Crystal; Space group; Method; Result
NaLiMnSe₂; Pmmm, #47; ML-DFT-r2SCAN; CBM effective mass 1.6 m_e
LuYMgSnO6; R3; ML-r²SCAN+U; electronic dielectric constant 3.8